Surrogate-model predictions for materials that may not exist (not calculations)

At the ML-r2SCAN+rVV10 level, P18H12Br2S4 (P21/c, monoclinic) shows a distance to the next valence band of 0.001 eV.

At the ML-r2SCAN+rVV10 level, C14H18MgHg (C2/c, monoclinic) shows a distance to the next valence band of 0.003 eV.

At the ML-r2SCAN level, CsNbWO6 (cesium niobium tungsten oxide) (Imma, orthorhombic) shows a distance to the next valence band of 0.004 eV.

According to ML-r2SCAN, Sr2OF2 (I4/mmm, tetragonal) has a distance to the next valence band of 0.090 eV.

At the ML-r2SCAN+rVV10 level, AlPSe3 (C2/m) shows a distance to the next valence band of 0.346 eV.

At the ML-r2SCAN level, BaCaZnP2 (barium calcium zinc phosphide) (Imm2, orthorhombic) shows a distance to the next valence band of 0.131 eV.

According to ML-r2SCAN+rVV10, C7H7ClF3KO (Pca21, orthorhombic) has a distance to the next valence band of 0.000 eV.

According to ML-r2SCAN, ScFeSiO5 (Pnma) has a distance to the next valence band of 0.001 eV.